trigonal K$_{3}$Si$_{2}$C$_{12}$ in P-3m1, (11-21) surface by ML-r2SCAN -> work function 2.69 eV
tetragonal Gd$_{2}$Ni$_{2}$Hg in P4/mbm, (110) surface by ML-r²SCAN+rVV10 -> work function 3.69 eV
PdCu7O12 in Im-3, (100) surface by ML-r2SCAN -> work function 6.34 eV
rhombohedral CsCu$_{4}$Sb$_{2}$ in R-3m, (0001) surface by ML-r2SCAN -> work function 1.40 eV
Ag2Ta2O7 in Fd-3m, (221) surface by ML-r2SCAN -> work function 6.45 eV
cubic Y$_{12}$Co$_{6}$O in Im-3, (211) surface by ML-r2SCAN -> work function 3.05 eV
Pt2AuMg in P4/mmm, (103) surface by ML-r2SCAN -> work function 4.76 eV
orthorhombic WB in Cmcm, (010) surface by ML-r2SCAN -> work function 4.66 eV
hexagonal MoRu$_{3}$ in P6$_{3}$/mmc, (0001) surface by ML-r2SCAN -> work function 4.67 eV
orthorhombic Sc$_{5}$Rh$_{2}$Al$_{4}$ in Pbam, (041) surface by ML-r2SCAN -> work function 3.75 eV
Pd5AuSb in P4/mmm, (101) surface by ML-r2SCAN -> work function 4.71 eV
NaSc2S4 in Cmcm, (130) surface by ML-r2SCAN -> work function 5.47 eV